Machine-learning estimates, not calculations

- P63/mmc ZrNi3(10-10) on P2/c LuTaO4(11-1): ML-r2SCAN+rVV10 (remark: this method failed a lab check: work of separation) work of separation 1.38 J/m2
- cubic GaN(110) covered by β′-TaRu(101): ML-r2SCAN+rVV10 (remark: this method failed a lab check: work of separation) work of separation 4.68 J/m2